crystal; space group; case; functional; remark; ionization potential (IP) [eV]
GdZrO4 (021) surface; P21/c; -; ML-r²SCAN; -; 6.1
SnCdGaS3 (010) surface; Cm; -; ML-r²SCAN; -; 5.5
Ca3(LaO3)2 (013) surface; Pnnm; -; ML-r²SCAN; -; 4.2
Li3NdTe3 (11-20) surface; R-3; -; ML-r2SCAN+rVV10; 4f levels left out; 5.2
Ca7BeGa14SiN16 (001) surface; Pm; -; ML-r²SCAN; -; 3.9
Al3SbSe6 (10-1) surface; P-1; -; ML-r2SCAN+rVV10; -; 6.0
Ba3Ga2O6; P4/mnc; (100) surface; ML-r²SCAN; -; 3.9
Ac3SbSe3; R3c; (11-20) surface; ML-r²SCAN; -; 4.2
MgLuAlO4 (110) surface; I4mm; -; ML-r2SCAN+rVV10; -; 6.3
LiTaS3; Cmcm; (001) surface; ML-r2SCAN+rVV10; -; 6.0
KNaCu2N2O2; Cmm2; (100) surface; ML-r²SCAN; -; 2.7
RuSi15B8P8 (110) surface; C2; -; ML-r²SCAN; -; 5.1
Y2Sc4W3N12; P21; (001) surface; ML-r2SCAN+rVV10; -; 5.3
Ba2H3Cl (11-20) surface; P-3m1; -; ML-r²SCAN; -; 4.2
ZnO (10-10) surface; P63mc; -; ML-r²SCAN; -; 5.8
ordered Sn0.25Ge0.25Si0.5 (120) surface; Pna21; -; ML-r²SCAN; -; 4.8
Na4CaTe3; I4/mcm; (100) surface; ML-r2SCAN+rVV10; -; 4.6
Ag2S2O7 (100) surface; Imma; -; ML-r²SCAN; -; 6.8
PaTaO5; Pbcm; (031) surface; ML-r²SCAN; -; 6.9
CdFe2I8 (10-1) surface; C2/m; -; ML-r2SCAN+U+rVV10; -; 6.5
Rb2Se (111) surface; Fm-3m; -; ML-r2SCAN+rVV10; -; 3.2
AgBS2 (10-11) surface; R-3c; -; ML-r2SCAN+rVV10; -; 5.9
Na2MgGeSe4 (001) surface; C2/c; -; ML-r2SCAN+rVV10; -; 5.1
Gd3ONSe2 (100) surface; C2/m; -; ML-r²SCAN; -; 5.6